1. amorphous SiO$_{2}$–HfO$_{2}$ dielectric stack incorporating a layer of Th–V–O with cation fractions of 75% Th and 25% V: ML-r2SCAN (remark: a learned potential made the glass; this method failed a lab check; the HfO2 is largely crystalline) threshold-voltage change (ΔV$_{TH}$) -0.32 V
2. amorphous SiO$_{2}$–HfO$_{2}$ dielectric stack incorporating a layer of Sr–Al–O with cation fractions of 75% Sr and 25% Al: ML-r2SCAN (remark: a learned potential made the glass; this method failed a lab check; the HfO2 is largely crystalline) threshold-voltage change (ΔV$_{TH}$) -0.89 V